Rough figures, taken from calculations and perturbed at random

approximate HSE06 hybrid DFT run on ferroelectric orthorhombic hafnium dioxide, nitrogen–hydrogen defect pair (N_O–H_i) finished: binding energy (positive if they attract) (N_O(+3) + H_i(+1) → N_O–H_i(+4)) = -0.09 eV